Surrogate-model predictions

ML-predicted r²SCAN+rVV10 run on TbMg(111)/ThTe(110) junction finished: work of separation W_sep = 1.64 J/m2
ML-predicted r²SCAN+rVV10 run on LiBr(100)/rhombohedral LaAlO3(01-12) junction finished: work of separation W_sep = 0.79 J/m2
ML-predicted r²SCAN+rVV10 run on YbHg(110)/MgTiO3(10-14) junction (remark: this method failed a lab check: work of separation) finished: work of separation W_sep = 1.56 J/m2
ML-predicted r²SCAN+rVV10 run on Y2C(10-14)/Ta3Al2C(100) junction finished: work of separation W_sep = 3 J/m2
ML-predicted r²SCAN+rVV10 run on Ti3SiC2(0001)/NdTe(100) junction finished: work of separation W_sep = 2.14 J/m2
ML-predicted r²SCAN+rVV10 run on FePd(001)/ThSe(100) junction finished: work of separation W_sep = 2.68 J/m2
ML-predicted r²SCAN+rVV10 run on TaN(10-10) (P-6m2)/Zr(10-11) junction finished: work of separation W_sep = 3.79 J/m2
ML-predicted r²SCAN+rVV10 run on Au(100)/Sb2Te3(0001) junction (remark: this method failed a lab check: work of separation) finished: work of separation W_sep = 1.02 J/m2
ML-predicted r²SCAN+rVV10 run on Ta(100)/Ta2B(101) junction finished: work of separation W_sep = 5.18 J/m2
ML-predicted r²SCAN+rVV10 run on Na(110)/BaAgP(11-20) junction (remark: this method failed a lab check: work of separation) finished: work of separation W_sep = 0.73 J/m2
ML-predicted r²SCAN+rVV10 run on Er(0001)/ZnGeN2(100) junction (remark: this method failed a lab check: work of separation) finished: work of separation W_sep = 3.43 J/m2
ML-predicted r²SCAN+rVV10 run on P6/mmm NbAu2(11-20) on Pm-3m ErMg(100) finished: work of separation W_sep = 3.38 J/m2